- 52In2O3–31Ga2O3–17La2O3 glass (mol%): ML-r2SCAN+rVV10 (remark: a learned potential made the glass) ΔE_form -2.19 eV per atom
- amorphous Zn76Hf15Mg9 oxide: ML-r2SCAN+rVV10 (remark: a learned potential made the glass) ΔE_form -2.10 eV per atom
- amorphous Al65Lu26Ge9 oxynitride with 23% N: ML-r2SCAN+rVV10 (remark: a learned potential made the glass) ΔE_form -2.76 eV per atom
- amorphous Ti35Y34Zr31 oxide: ML-r2SCAN+rVV10 (remark: a learned potential made the glass) ΔE_form -3.65 eV per atom